InGaSb₂ covered by Mg₀.₆Al₀.₄O₁.₂ was studied in ML-r²SCAN with hybrid band edges (remark: a learned potential made the glass; this method failed a lab check), where its electron tunneling barrier equals 2.77 eV.
WSe₂ monolayer covered by Ge₂Dy₂O₇ was studied in ML-r²SCAN with hybrid band edges (remark: a learned potential made the glass; this method failed a lab check; 4f levels left out), where its electron tunneling barrier equals 1.08 eV.
amorphous MgSiO3 on SiGe3 was studied in ML-r²SCAN with hybrid band edges (remark: a learned potential made the glass; this method failed a lab check), where its electron tunneling barrier equals 3.13 eV.
Within ML-r²SCAN with hybrid band edges, amorphous Si1O1.71N0.19 on SiGe3 (remark: a learned potential made the glass; this method failed a lab check) is found to have an electron tunneling barrier of 3.78 eV.
GaN covered by Al₀.₈B₀.₂O₁.₂₉N₀.₁₄ was studied in ML-r²SCAN with hybrid band edges (remark: a learned potential made the glass; this method failed a lab check), where its electron tunneling barrier equals 2.89 eV.
amorphous Si1O1.71N0.19 on InAlAs2 was studied in ML-r²SCAN with hybrid band edges (remark: a learned potential made the glass; this method failed a lab check), where its electron tunneling barrier equals 3.31 eV.
4H-SiC covered by Tm₀.₅Zn₀.₅O₀.₉₁P₀.₂₃ was studied in ML-r²SCAN with hybrid band edges (remark: a learned potential made the glass; this method failed a lab check; 4f levels left out), where its electron tunneling barrier equals -0.52 eV.
amorphous B0.6Hf0.4O1.7 on Ge was studied in ML-r²SCAN with hybrid band edges (remark: a learned potential made the glass; this method failed a lab check), where its electron tunneling barrier equals 3.55 eV.
Within ML-r²SCAN with hybrid band edges, amorphous Al0.7Y0.3O1.5 on GaSb (remark: a learned potential made the glass; this method failed a lab check) is found to have an electron tunneling barrier of 2.33 eV.
WS₂ monolayer covered by Hf₀.₈La₀.₂O₁.₃₈N₀.₃₅ was studied in ML-r²SCAN with hybrid band edges (remark: a learned potential made the glass; this method failed a lab check), where its electron tunneling barrier equals 2.27 eV.
Within ML-r²SCAN with hybrid band edges, amorphous Ba2In2O5 on InP (remark: a learned potential made the glass; this method failed a lab check) is found to have an electron tunneling barrier of 0.71 eV.
Within ML-r²SCAN with hybrid band edges, amorphous Ta0.7Ca0.3O2.05 on Ga2AsSb (remark: a learned potential made the glass; this method failed a lab check) is found to have an electron tunneling barrier of 2.01 eV.
WS₂ monolayer covered by P₀.₈Ta₀.₂O₂.₅ was studied in ML-r²SCAN with hybrid band edges (remark: a learned potential made the glass; this method failed a lab check), where its electron tunneling barrier equals 1.32 eV.
Within ML-r²SCAN with hybrid band edges, 4H-SiC covered by AcO₁.₂₉N₀.₁₄ (remark: a learned potential made the glass; this method failed a lab check) is found to have an electron tunneling barrier of -0.29 eV.
Within ML-r²SCAN with hybrid band edges, 4H-SiC covered by Ta₀.₉Be₀.₁O₂.₃₅ (remark: a learned potential made the glass; this method failed a lab check) is found to have an electron tunneling barrier of 0.35 eV.
Within ML-r²SCAN with hybrid band edges, 4H-SiC covered by Sn₀.₉Ta₀.₁O₂.₀₅ (remark: a learned potential made the glass; this method failed a lab check) is found to have an electron tunneling barrier of -1.74 eV.